BaAcBi11Sc10TiO36 in P1 | ML-r2SCAN | formation energy per atom -2.6 eV/atom
Zr4Al2PdRh2 in R3m | ML-r2SCAN | formation energy per atom -0.8 eV/atom
LiGaSiO4 in Pna2_1 | ML-r2SCAN | formation energy per atom -2.6 eV/atom
Mg5Cu21Pt3 in P-6m2 | ML-r2SCAN | formation energy per atom -0.2 eV/atom
Cu2TeAs2Se in Pnma | ML-r2SCAN | formation energy per atom -0.1 eV/atom
Sc2Ni4TeIrAu in P6/mmm | ML-r2SCAN | formation energy per atom -0.5 eV/atom
BaLu2ZnO5 in Pnma | ML-r2SCAN+U | formation energy per atom -3.3 eV/atom
Eu2H2IBr in P2_1 | ML-r2SCAN | formation energy per atom -1.4 eV/atom
TbPd2PtB in P4mm | ML-r2SCAN | formation energy per atom -0.8 eV/atom
BaAu6Ga in R-3m | ML-r2SCAN | formation energy per atom -0.4 eV/atom
Ni2CoTi3(AsO4)6 in R3 | ML-r2SCAN+U | formation energy per atom -1.9 eV/atom
GeSb2O4 in R-3m | ML-HSE06+D3 | formation energy per atom -1.1 eV/atom